Machine-learning estimates for real and hypothetical materials (not simulated directly)

With ML-r2SCAN, quasi-harmonic to first order, we obtain for ZnRhTeO₆ [P-31c, no. 163] a mean linear thermal expansion at 300 K by r2SCAN of 8.9 10⁻⁶/K.
Calculations on LiBe₂AlSnS₅ [R3, no. 146] with ML-r2SCAN+rVV10, quasi-harmonic to first order yield a mean linear thermal expansion at 300 K by r2SCAN of 7.9 10⁻⁶/K.